ML-r²SCAN with HSE06 band edges gives TaPt3 on AlN(10-10) (remark: this method failed a lab check) an electron barrier of 2.88 eV.

ML-r²SCAN with hybrid band edges predicts that the interface between a-HfMgN2 and GaN (remark: a learned potential made the glass; this method failed a lab check) has an electron barrier of 0.27 eV.

ML-r²SCAN+rVV10 with HSE06 band edges gives a cubic SrO(100)/hexagonal WSe2(0001) junction a valence offset (film less substrate) of -0.14 eV.

ML-r²SCAN with HSE06 band edges gives MoB in contact with AlGaN2(000-1) (remark: this method failed a lab check) an electron barrier of 1.31 eV.

ML-r²SCAN+rVV10 gives Cl6 Rb1 Th1 Tl1 (#163) a hole mass of 6.2 m_e.

ML-r2SCAN predicts that Ta6NbAl (Cmmm) has a plasma frequency of 4.21 eV.

ML-r²SCAN+rVV10 with HSE06 band edges predicts that Fm-3m LuS(100) on P-3m1 La2O2Se(01-11) (remark: this method failed a lab check) has an electron barrier of 0.42 eV.

ML-r2SCAN gives Li2 O24 P6 Sn1 Zr4 (#46) a shear modulus of 45.0 GPa.

ML-r²SCAN with HSE06 band edges gives VIr3 in contact with AlGaN2(10-10) (remark: this method failed a lab check) an electron barrier of 2.05 eV.

ML-r2SCAN predicts that In1 La2 Zn2 (#65) has a formation energy of -0.48 eV per atom.

ML-r2SCAN gives the (114) surface of In2Ge (I4/mmm) a surface energy of 0.34 J/m².

ML-r²SCAN+rVV10 predicts that H12 N8 O10 Sb2 Zn1 (#15) has a mean electron effective mass of 1.51 electron masses.

ML-r²SCAN+rVV10 gives amorphous Ta–Sr–O (26.9 at.% Ta, 3 at.% Sr and 70.1 at.% O) (remark: a learned potential made the glass) a density of 7.33 g/cm³.

ML-r²SCAN+rVV10 predicts that CaMg5SnAs2P4 (P-3m1) (at 300 K) has an isotopically pure lattice thermal conductivity of 4.3 W/(m K).

an ML model of a learned potential predicts that amorphous GaAsTe (atomic ratio Ga:As:Te = 11:21:68) has a density of 5.43 g/cm³.

ML-r2SCAN gives CaMnSc4Te8 (R3m) a mean electron effective mass of 0.95 electron masses.

ML-r²SCAN+rVV10 with HSE06 band edges gives the Ru(0001)/monolayer ZrS3 junction (remark: this method failed a lab check) an electron barrier of 0.19 eV.

ML-r²SCAN+rVV10 with HSE06 band edges gives monolayer PtS2 on TiC(100) (remark: this method failed a lab check) an electron barrier of 0.72 eV.

an ML model of a learned potential gives amorphous GaGeSbTe (atomic ratio Ga:Ge:Sb:Te = 3:8:30:59) a density of 5.85 g/cm³.

ML-r2SCAN predicts that amorphous Si–Al–O–N (26.3 at.% Si, 13.5 at.% Al, 34.9 at.% O and 25.3 at.% N) (remark: a learned potential made the glass) has a static dielectric constant of 7.29.

ML-r²SCAN+rVV10 with HSE06 band edges gives Pm-3m LaPd3(111) on R-3m CaGa2As2(10-14) (remark: this method failed a lab check) an electron barrier of 0.82 eV.

ML-r²SCAN+U, with HSE06's ε∞ gives MnFe2O4 (P4122) a static dielectric constant of 14.5.

ML-r2SCAN gives Mn1 Ni1 Rh1 Zr1 (#216) an estimated band gap of 0.00 eV.

ML-r2SCAN predicts that In1 Nb2 O6 Ti1 (#193) has a plasma frequency of 2.03 eV.